Compound  Symmetry  System  Functional  E_vac − E_VBM [eV]
BaCa₂Br₆ (0001) surface  P3̄1m  from the bulk band edges  ML-HSE06  8.28